Estimates, from a fitted model

For each compound: ML-estimated melting point [K]; ML-estimated bulk modulus [GPa]; ML-estimated shear modulus [GPa]
Li₇Sb₂ is 1265, 27, 26.8
Ti₁₁S₄ is 1841, 140, 63
Zr2CdAg2Bi2Te9 is 1084, 35, 16.0
Y₂Zr₃Si₅ is 2195, 120, 79
SnMo₂PbO₉ is 1227, 55, 26.8
GeP₂ (germanium diphosphide) is 990, 42, 31.2
GdCo is 1307, 65, 30.8
IF₃ (iodine trifluoride) is 355, 13, 8.9
Se₁.₅K₀.₅ is 607, 16, 9.3
ZnC12Br2N4 (P21) is 697, 13, 7.6
Br6PrRb3 is 975, 13, 6.2
Al4Fe2O9 is 1921, 210, 102
Rb3TbCl6 is 1073, 16, 7.7
CBr3 is 274, 9, 4.86
TaO₄ is 1024, 54, 37.9
K₃LaI₆ is 825, 11, 5.3
AgSb(PSe₃)₂ is 775, 29, 13.0
CeGa is 1457, 57, 31.0
Li2Mo5O16 is 955, 40, 25.3
HgAl₂ is 739, 71, 27.7
Nd6Mn23 is 1366, 75, 40.3
tetragonal Er₂₆Ru₈Sn₉ (No. 127) is 1528, 75, 38.2
MgIrCl₆ is 584, 16, 9.8
Cu4P2AsSe12 is 749, 34, 15.4
Rb₂Pd₅F₁₂ is 1022, 49, 19.0
ScV₂ is 1597, 100, 26.5
LiGdTe₂ is 1526, 33, 20.2
Sr₃GeCl₂O₄ is 1697, 61, 29.9
Hf3Nb16Si3Ni3Pd2 is 1943, 180, 86
Sb₁₂O₂₉ is 1525, 160, 91
Mg₃Te₃As₄ is 1159, 38, 22.9
Ho3Fe5Se12 is 1350, 46, 22.7